Surrogate-model predictions

Crystal, Theory, Remark, Work of separation W_sep [J/m²]
Fd-3m ZrMo2(110) on Pnma MoO3(100), surrogate r2SCAN+rVV10, this method failed a lab check: work of separation, 3.82
film of cubic Co(100) on orthorhombic Cs2S3(110), surrogate r2SCAN+rVV10, this method failed a lab check: work of separation, 1
MgTiO3(0001) with a CoAl(110) overlayer, surrogate r2SCAN+rVV10, this method failed a lab check: a work of adhesion's change between two substrates, 0.76
Pn-3m SiC2N4(100) on P2/c ZnWO4(010), surrogate r2SCAN+rVV10, -, 0.82
film of tetragonal InBi(001) on tetragonal Hf3Si2(110), surrogate r2SCAN+rVV10, -, 2.33
film of orthorhombic Hf3AlN(021) on orthorhombic VB(010), surrogate r2SCAN+rVV10, -, 4.87
Im-3m Cr(100) on Pm-3m ZrRu(100), surrogate r2SCAN+rVV10, -, 4.53
Pm-3m YPd3(100) on P4/mmm FePt(001), surrogate r2SCAN+rVV10, -, 3.73